## Cu(111) on top of Ti-terminated TiB2(0001)
ML-r2SCAN+rVV10 results
remark: this method failed a lab check
reversible work per unit area to separate the interface into two free surfaces: 4.41 J/m^2

## C6Nb5Ta [Pmna]
ML-r²SCAN results
room-temperature resistivity: 31.9 uOhm cm

## BaLi8Sb8Sr7 [Pnma]
ML-HSE results
estimated VBM–CBM gap: 1.22 eV

## Ga3Mg12Ni7Pd12Te6 [I-43m]
ML-r²SCAN results
estimated VBM–CBM gap: 0.00 eV